Output of a DFT surrogate for real and hypothetical materials (not first-principles results)

Task: estimate the ML model of a learned potential result for amorphous Si₀.₆₇Zn₀.₃₃O₀.₉₄₂N₀.₄₈₅.
Answer: density 3.0 g cm⁻³

Task: estimate the ML-r2SCAN result for the (0001) surface of PdPt₃Sn₄ in R-3m, No. 166.
Answer: specific surface energy 1.0 J m-2

Q: What does ML-r2SCAN give for Ta₂O₂(Se₂O₅)(SeO₃)₂ in Pc, No. 7 (remark: without LO-TO splitting)?
A: The highest-frequency Γ mode without LO–TO splitting is 998 cm-1.

Task: estimate the ML-r2SCAN result for C10H7O5W in P-1 (remark: without LO-TO splitting).
Answer: highest-frequency Γ mode without LO–TO splitting 3117 cm-1

Task: estimate the ML-r²SCAN+rVV10 with HSE06 band edges result for vanadium incorporated on the beryllium sublattice in BeBiAsTe in R3m, No. 160 (remark: further charges may be stable).
Answer: trap level Et − Ev (1+/0) 0.3 eV

Task: estimate the ML-r²SCAN+U result for BaNiF₄ in C2/c, No. 15.
Answer: shear elastic modulus 25 GPa

Q: What does ML-r2SCAN give for a CoCr gate electrode on a-HfO₂ (remark: a learned potential made the glass; this method failed a lab check)?
A: The gate electrode EWF is 4.1 eV.

Task: estimate the ML-r2SCAN result for RhHfO4 in Cmmm.
Answer: shear elastic modulus 91 GPa

Q: What does ML-DD-RSH-CAM give for silicon incorporated on the gallium sublattice (Si_Ga) in GdGa₃O₆ in P2₁/c, No. 14 (remark: further charges may be stable)?
A: The trap level Et − Ev (1+/0) is 6.3 eV.

Task: estimate the ML model of a dielectric-dependent hybrid + SOC result for La0.5Y0.5Al0.5In0.5O3/LaAlO3 on LaAl0.5Ga0.5O3(001) (remark: this method failed a lab check).
Answer: conduction band discontinuity ΔEc (positive if higher in LaAlO₃) -0.7 eV

Q: What does ML-HSE06 give for carbon incorporated on the nitrogen sublattice (C_N) in Sr₃Al₂N₄ in C2/c, No. 15 (remark: further charges may be stable)?
A: The trap level Et − Ev (1+/0) is 0.5 eV.

Task: estimate the ML-r²SCAN with HSE06 band edges result for scandium incorporated on the gallium sublattice (Sc_Ga) in Ga₂GeSe in I-42d, No. 122 (remark: further charges may be stable).
Answer: trap level Et − Ev (0/1-) 1.3 eV

Q: What does ML-r²SCAN+rVV10 give for a RuAl(110) contact to monolayer WSe₂?
A: The ideal work of separation (unrelaxed) is 1.2 J m-2.

Q: What does ML-r²SCAN+rVV10 give for a Ti₃C₂Cl₂ contact to monolayer WSSe (S side down)?
A: The ideal work of separation (unrelaxed) is 0.3 J m-2.

Task: estimate the ML model of a dielectric-dependent hybrid + SOC result for LaAl0.5Sc0.5O3/KTaO3 on BaSnO3(001) (remark: this method failed a lab check).
Answer: valence band discontinuity ΔEv (positive if higher in LaAl₀.₅Sc₀.₅O₃) -0.1 eV

Q: What does ML-r²SCAN+rVV10 give for InP₆N₁₁ in C2/m, No. 12?
A: The shear elastic modulus is 116 GPa.

Q: What does ML-r2SCAN give for Cr2Pd4O11 in P-1?
A: The shear elastic modulus is 70 GPa.

Q: What does ML-r²SCAN with HSE06 band edges give for Sc vacancy in ScAl3N4 in Pm-3m (remark: further charges may be stable)?
A: The trap level Et − Ev (0/1-) is 0.8 eV.

Task: estimate the ML-r²SCAN+rVV10 result for NaYS₂(10-14) with a Ba₂TiO₄(10-1) overlayer (remark: this method failed a lab check).
Answer: work of separation W_sep 0.9 J m-2

Q: What does ML-r²SCAN+rVV10 give for amorphous Al₀.₅₂Y₀.₁₉La₀.₁₆Ga₀.₁₃O₁.₀₇₂N₀.₂₈₅ (remark: a learned potential made the glass)?
A: The per-atom formation energy is -2.9 eV/atom.

Q: What does ML-r²SCAN+rVV10 give for Ni8As8PtRh7 in P-62m?
A: The unscreened plasma frequency is 2.9 eV.

Task: estimate the ML-r2SCAN result for NaLaIn₄I₈ in P1, No. 1.
Answer: κL (avg., isotopically pure, 300 K, r2SCAN-BTE) 0.24 W m⁻¹ K⁻¹

Q: What does ML-r2SCAN give for a Ru₃Hf gate electrode on a-HfSiO₄ (remark: a learned potential made the glass; this method failed a lab check)?
A: The gate electrode EWF is 4.4 eV.

Task: estimate the ML-r²SCAN+rVV10 result for Ta₂O₅(110) with an InVO₄(010) overlayer (remark: this method failed a lab check).
Answer: work of separation W_sep 0.9 J m-2